Calculated results with some random noise added

| Formula | Space group | Case | Functional | Remark | Result |
|---|---|---|---|---|---|
| Hf0.5Zr0.5O2 in hafnia's polar orthorhombic form, with Hf and Zr in alternate (001) planes | - | complex of O at an interstitial site and Ta on the Hf sublattice at nearest-neighbour separation | approximate HSE06 | - | binding energy (positive if they attract) (Ta_Hf(+1) + O_i(-2) → Ta_Hf–O_i(-1)) 0.19 eV |
| alpha-Al2O3 | - | Ga on Al's site next to a vacancy of Al | approximate HSE06 | Ga_Al–v_Al can rearrange into a lower defect; v_Al can rearrange into a lower defect | energy gain upon Ga_Al(0) + v_Al(-3) → Ga_Al–v_Al(-3) 0.22 eV |
| silicon | - | first-neighbour pair formed by the C-on-Si substitution and a single C interstitial | approximate HSE06 | - | binding energy (positive if they attract) (C_Si(0) + C_i(0) → C_Si–C_i(0)) 1.6 eV |
| wurtzite GaN | P63mc | first-neighbour pair formed by a single Ge atom replacing Ga and a single S atom replacing N | approximate HSE06 | - | binding energy of the +2 complex -0.95 eV |
| monoclinic ZrO2 | - | substitutional Hf on the Zr sublattice next to Sc at a Zr site | approximate HSE06 | - | binding energy with pair and constituents neutral 0.46 eV |
| zinc-blende GaP | - | single Te atom replacing P paired with a single H interstitial at nearest-neighbour distance | approximate HSE06 | - | neutral complex dissociation energy 1.78 eV |
| monoclinic HfO2 | P21/c | Lu atom occupying a Hf site next to Ta at a Hf site | approximate HSE06 | - | binding energy (positive if they attract) (between neutral defects) 4.08 eV |
| β-Ga2O3 | C2/m | nearest-neighbor pair of N replacing an O atom and Hf substituting for Ga | approximate HSE06 | - | binding energy of the 0 complex 0.59 eV |